Surrogate-model predictions

ML-r2SCAN+rVV10 gives rhombohedral perovskite-structured lanthanum aluminate (10−14) covered by silver(001) (remark: this method failed a lab check: a work of adhesion's change between two substrates) a work of separation of 0.8 J/m². ML-r2SCAN+rVV10 gives a hexagonal strontium(10-10)/cubic Ta3Al2C(100) junction a work of separation of 2.1 J/m². ML-r2SCAN+rVV10 predicts that a hexagonal magnesium(0001)/rhombohedral RbLaO2(0001) junction (remark: this method failed a lab check: work of separation) has a work of separation of 0.2 J/m². ML-r2SCAN+rVV10 predicts that a cubic aluminum antimonide (110)/cubic zinc diselenide (100) junction has a work of separation of 0.6 J/m². ML-r2SCAN+rVV10 gives Fm-3m TiN(100) on P63/mmc Ti2AlC(0001) a work of separation of 3 J/m². ML-r2SCAN+rVV10 gives a cubic ZrRh3(100)/tetragonal trinickel phosphide (110) junction a work of separation of 3.6 J/m². ML-r2SCAN+rVV10 gives a hexagonal Ti2AlC(0001)/monoclinic ditellurium pentoxide (001) junction (remark: this method failed a lab check: work of separation) a work of separation of 4.1 J/m². ML-r2SCAN+rVV10 predicts that B-terminated CuAl2-structured dimolybdenum boride (001) covered by lanthanum(111) (remark: this method has passed no lab check, and failed one on pairs that react) has a work of separation of 3.1 J/m².